A fitted model's guesses for real and hypothetical materials

Calculations on the (001) surface of NiPt2Cu2 (space group C2/m) with ML-r²SCAN yield a H adsorption energy (r2SCAN) of -0.41 eV. Calculations on the (103) facet of intermetallic TmPt2Mg2 (space group No. 139) with ML-r²SCAN yield a ΔE_ads(NH3) at the r²SCAN level of -1.00 eV. Calculations on the (110) facet of ScLaF6 (scandium lanthanum fluoride) (space group No. 15) with an ML model of the study of adsorption in HSE06 (starting from r2SCAN's structures) yield an adsorption energy E_ads of CO calculated with the HSE06 hybrid functional of -0.15 eV. Calculations on the (0001) surface of BaVO3 (space group P63/mmc) with ML-r²SCAN yield an O adsorption energy (r2SCAN) of -0.02 eV.